crystal; space group; case; method; remark; result
Sc4CuAlSi4 (scandium copper aluminum silicide); P4/m; (211) face; ML-r2SCAN; -; E_surf 1.5 J/m2
CuLuCr2O8·2H2O; P-1; -; ML-r2SCAN; -; effective mass (holes) 11 m0
K2Na2BeP2 (potassium sodium beryllium phosphide); R-3m; (0001) face; ML-RPBE; -; E_ad of H using RPBE 0.7 eV
amorphous Si–Ta–Al–O–N (24.5 at.% Si, 8.5 at.% Ta, 2.5 at.% Al, 45.8 at.% O and 18.7 at.% N); -; -; ML-HSE06; a learned potential made the glass; estimated band gap (tail states included) 3.5 eV
Pnma IrGe(001) on Pca21 ZrO2(100); -; -; ML-r2SCAN+rVV10; this method failed a lab check; interfacial work of separation 1.1 J/m2
BAs(001) with a HfRh overlayer; -; -; ML-r2SCAN with HSE06 band edges; this method failed a lab check; n-SBH 1.2 eV
PbRu2MoCu3O9; P-31m; -; ML-r2SCAN; -; modulus of rigidity 46 GPa
AlGaN2(10-10) with a Pd2Si overlayer; -; -; ML-r2SCAN with HSE06 band edges; this method failed a lab check; n-SBH 1.9 eV